Machine-learning estimates:

Calculations on tetragonal NbYbO4 [I4_1/a, #88] with ML-r²SCAN yield an effective longitudinal optical phonon frequency of 62 meV. With ML-r²SCAN, we obtain for Gd8Lu7YO24 [P-1] an effective longitudinal optical phonon frequency of 65 meV. With ML-r²SCAN, we obtain for Cd2Bi2O5 [P21/m] an effective longitudinal optical phonon frequency of 45 meV. With ML-r²SCAN, we obtain for hexagonal Na3As [P6_3/mmc, #194] an effective longitudinal optical phonon frequency of 22 meV. Calculations on La2Te3 [Pnma] with ML-r²SCAN+rVV10 and r²SCAN yield an effective longitudinal optical phonon frequency of 18 meV. Calculations on monoclinic GaMgAgTe3 [Cm, #8] with ML-r²SCAN+rVV10 and r²SCAN yield an effective longitudinal optical phonon frequency of 25 meV. With ML-r²SCAN+rVV10 and r²SCAN, we obtain for orthorhombic AlScTe3 [Ama2, #40] an effective longitudinal optical phonon frequency of 30 meV. Calculations on monoclinic KDySn2O6 [C2/c, #15] with ML-r²SCAN yield an effective longitudinal optical phonon frequency of 56 meV. Calculations on Cs4AuI3 [Im-3m] with ML-r²SCAN+rVV10 and r²SCAN yield an effective longitudinal optical phonon frequency of 12 meV. With ML-r²SCAN, we obtain for BaPdTeO6 [P312] an effective longitudinal optical phonon frequency of 41 meV. Calculations on orthorhombic Nb2SrBaO7 [Immm, #71] with ML-r²SCAN yield an effective longitudinal optical phonon frequency of 69 meV. With ML-r²SCAN+U, we obtain for hexagonal CoNaO2 [P6_3/mmc, #194] an effective longitudinal optical phonon frequency of 67 meV. Calculations on SnSiS4 [I-4] with ML-r²SCAN yield an effective longitudinal optical phonon frequency of 33 meV. Calculations on orthorhombic PaSr2LiS5 [Cmc2_1, #36] with ML-r²SCAN+rVV10 and r²SCAN yield an effective longitudinal optical phonon frequency of 33 meV. Calculations on cubic GaS2 [Fd-3m, #227] with ML-r²SCAN yield an effective longitudinal optical phonon frequency of 33 meV. Calculations on orthorhombic ZnY2Te4 [Pnma, #62] with ML-r²SCAN yield an effective longitudinal optical phonon frequency of 23 meV. Calculations on hexagonal CrKSe2 [P6_3/mmc, #194] with ML-r²SCAN yield an effective longitudinal optical phonon frequency of 27 meV. With ML-r²SCAN+rVV10 and r²SCAN, we obtain for monoclinic ScAs3Se6 [P2_1/m, #11] an effective longitudinal optical phonon frequency of 19 meV. Calculations on triclinic GaNa6P3 [P-1, #2] with ML-r²SCAN yield an effective longitudinal optical phonon frequency of 29 meV. Calculations on monoclinic K6Ge2O7 [P2_1/c, #14] with ML-r²SCAN yield an effective longitudinal optical phonon frequency of 40 meV. Calculations on tetragonal ordered CaGe0.5Sn0.5As2 [I-4, #82] with ML-r²SCAN yield an effective longitudinal optical phonon frequency of 23 meV. Calculations on tetragonal ordered CuIn0.5Al0.5S2 [I-4, #82] with ML-r²SCAN yield an effective longitudinal optical phonon frequency of 39 meV. With ML-r²SCAN, we obtain for monoclinic GaCuO2 [C2, #5] an effective longitudinal optical phonon frequency of 60 meV. With ML-r²SCAN+rVV10 and r²SCAN, we obtain for hexagonal MgRbBr3 [P6_3/mmc, #194] an effective longitudinal optical phonon frequency of 17 meV. Calculations on monoclinic AgBSeS [Cc, #9] with ML-r²SCAN yield an effective longitudinal optical phonon frequency of 35 meV. Calculations on orthorhombic MgGe2CrC4 [Pmn2_1, #31] with ML-r²SCAN yield an effective longitudinal optical phonon frequency of 73 meV. With ML-r²SCAN+rVV10 and r²SCAN, we obtain for monoclinic PbBaS4 [C2, #5] an effective longitudinal optical phonon frequency of 19 meV. With ML-r²SCAN, we obtain for monoclinic PuLiNaS3 [P2_1/m, #11] an effective longitudinal optical phonon frequency of 32 meV. Calculations on monoclinic Al4InCuSe8 [C2, #5] with ML-r²SCAN yield an effective longitudinal optical phonon frequency of 32 meV. Calculations on BaCaGe3O8 [C2/m] with ML-r²SCAN yield an effective longitudinal optical phonon frequency of 48 meV. Calculations on Li10Sc3Cr3Ga2O17 [P-1] with ML-r²SCAN yield an effective longitudinal optical phonon frequency of 77 meV. Calculations on orthorhombic NO3Br [P2_12_12_1, #19] with ML-r²SCAN+rVV10 and r²SCAN yield an effective longitudinal optical phonon frequency of 40 meV.